Machine-learning estimates, not calculations

Q: What does surrogate r2SCAN+rVV10 give for ScSb(100)/MoSe₂(0001) (remark: this method failed a lab check: work of separation)?
A: The work of separation is 0.3 J m⁻².

Q: What does surrogate r2SCAN+rVV10 give for AlB₂(0001)/Er(0001)?
A: The work of separation is 4.39 J m⁻².

Task: estimate the surrogate r2SCAN+rVV10 result for AuSn(0001)/RuO₂(100).
Answer: work of separation 1.36 J m⁻²

Q: What does surrogate r2SCAN+rVV10 give for ZrH₂(101)/SrMg(111)?
A: The work of separation is 1.61 J m⁻².

Task: estimate the surrogate r2SCAN+rVV10 result for P6/mmm TiB2(10-11) on Fm-3m LiCl(100) (remark: this method failed a lab check: work of separation).
Answer: work of separation 0.41 J m⁻²

Q: What does surrogate r2SCAN+rVV10 give for Pa-3 CuS2(110) on P6/mmm VB2(10-11)?
A: The work of separation is 1.96 J m⁻².

Q: What does surrogate r2SCAN+rVV10 give for R32 Ni3Se2(01-12) on Pnnm PtGe2(110)?
A: The work of separation is 1.36 J m⁻².

Q: What does surrogate r2SCAN+rVV10 give for AuZn(110)/AuSn₄(010)?
A: The work of separation is 1.24 J m⁻².

Q: What does surrogate r2SCAN+rVV10 give for Ru₂Si(001)/LaB₆(111)?
A: The work of separation is 2.72 J m⁻².

Q: What does surrogate r2SCAN+rVV10 give for ZrMo₂(111)/TaB₂(0001)?
A: The work of separation is 6.58 J m⁻².

Q: What does surrogate r2SCAN+rVV10 give for PdCoO₂(0001)/CdBr₂(0001) [4H polytype] (remark: this method failed a lab check: work of separation)?
A: The work of separation is 1.17 J m⁻².

Task: estimate the surrogate r2SCAN+rVV10 result for SrTl(111)/RbAu(110) (remark: this method failed a lab check: work of separation).
Answer: work of separation 0.84 J m⁻²

Q: What does surrogate r2SCAN+rVV10 give for Ru(101̄0)/LaCuO₃(011̄2)?
A: The work of separation is 4.13 J m⁻².

Q: What does surrogate r2SCAN+rVV10 give for P63/mmc Ru(0001) on Pm-3m TmTl(100)?
A: The work of separation is 3.79 J m⁻².

Q: What does surrogate r2SCAN+rVV10 give for P63/mcm Hf5Al3N(0001) on Fm-3m PtIn2(111)?
A: The work of separation is 3.16 J m⁻².

Q: What does surrogate r2SCAN+rVV10 give for Nb(111)/YPd₃(110)?
A: The work of separation is 4.22 J m⁻².

Task: estimate the surrogate r2SCAN+rVV10 result for I41md NbAs(001) on Pnma SrCaSi(001) (remark: this method failed a lab check: work of separation).
Answer: work of separation 2.08 J m⁻²

Task: estimate the surrogate r2SCAN+rVV10 result for W₅Si₃(100)/SrS(100) (remark: this method failed a lab check: work of separation).
Answer: work of separation 1.32 J m⁻²

Q: What does surrogate r2SCAN+rVV10 give for Mo(110)/RbCl(100) (remark: this method failed a lab check: work of separation)?
A: The work of separation is 0.32 J m⁻².

Task: estimate the surrogate r2SCAN+rVV10 result for Pm-3m RuAl(111) on Fm-3m TiN(100).
Answer: work of separation 2.92 J m⁻²

Q: What does surrogate r2SCAN+rVV10 give for Ag(100)/CuAu(001)?
A: The work of separation is 3.26 J m⁻².

Task: estimate the surrogate r2SCAN+rVV10 result for Pt₂Ge(101̄0)/Ti₅Si₄(101).
Answer: work of separation 4.01 J m⁻²

Task: estimate the surrogate r2SCAN+rVV10 result for TiS₃(001)/NaInSe₂(101̄4).
Answer: work of separation 0.29 J m⁻²

Q: What does surrogate r2SCAN+rVV10 give for HfRu(100)/SnO₂(110) (remark: this method failed a lab check: work of separation)?
A: The work of separation is 4.59 J m⁻².

Task: estimate the surrogate r2SCAN+rVV10 result for ScAl₃(110)/rhombohedral Al₂O₃(0001) (remark: this method failed a lab check: work of separation).
Answer: work of separation 1.84 J m⁻²

Q: What does surrogate r2SCAN+rVV10 give for Hf(0001)/NbAs(001)?
A: The work of separation is 4.48 J m⁻².

Q: What does surrogate r2SCAN+rVV10 give for Ni(100)/rhombohedral Al₂O₃(011̄2) (remark: this method failed a lab check: work of separation)?
A: The work of separation is 1.84 J m⁻².

Task: estimate the surrogate r2SCAN+rVV10 result for Cr(110)/rhombohedral LaAlO₃(112̄0) (remark: this method failed a lab check: work of separation).
Answer: work of separation 1.95 J m⁻²

Task: estimate the surrogate r2SCAN+rVV10 result for Hf₃AlN(010)/ZnCl₂(010) (remark: this method failed a lab check: work of separation).
Answer: work of separation 2.08 J m⁻²

Task: estimate the surrogate r2SCAN+rVV10 result for cubic GeTe(100)/ZnAl₂O₄(100).
Answer: work of separation 1.13 J m⁻²

Task: estimate the surrogate r2SCAN+rVV10 result for R-3m PdCoO2(01-15) on I23 Bi12GeO20(100) (remark: this method failed a lab check: work of separation).
Answer: work of separation 1.52 J m⁻²

Q: What does surrogate r2SCAN+rVV10 give for MoSi₂(001)/GdScO₃(001) (remark: this method failed a lab check: work of separation)?
A: The work of separation is 2.22 J m⁻².